{"compound": "barium telluride", "space_group": "Fm3̄m", "system": "F_Te defect", "method": "ML-r2SCAN+rVV10 with HSE06 band edges", "remark": "further charges may be stable", "transition level above valence band (+1/0) [eV]": 2.25}
{"compound": "Ca4SeS3", "space_group": "P2/c", "system": "N on Ca's site", "method": "ML-r2SCAN with HSE06 band edges", "remark": "further charges may be stable", "transition level above valence band (0/-1) [eV]": 1.66}
{"compound": "SrZrN₂", "space_group": "Pna2₁", "system": "(110) facet", "method": "ML-r²SCAN", "ionization energy [eV]": 2.55}
{"compound": "Ti₂Bi₃Ir₂S₁₁", "space_group": "P3̄1m", "method": "ML-r2SCAN+rVV10", "estimated band gap [eV]": 0.00}
{"compound": "CuHfSnO₅", "space_group": "P2₁", "system": "(100) facet, from the bulk band edges", "method": "ML-r2SCAN+rVV10", "ionization energy [eV]": 6.67}
{"compound": "ZrRu4P12", "space_group": "Im-3", "method": "ML-r²SCAN", "phonon-limited resistivity at 300 K [μΩ cm]": 125}
{"compound": "junction between InₓGa₁₋ₓAs (x = 0.9375) and CdSe₁₋ₓTeₓ (x = 0.6875) (substrate: Zn₀.₀₆₂₅Cd₀.₉₃₇₅Te(110))", "method": "ML-HSE06 + SOC", "remark": "this method failed a lab check", "hole barrier from the first layer into the second [eV]": 0.42}
{"compound": "AgCaCl3", "space_group": "Pnma", "method": "ML-HSE", "estimated band gap [eV]": 4.69}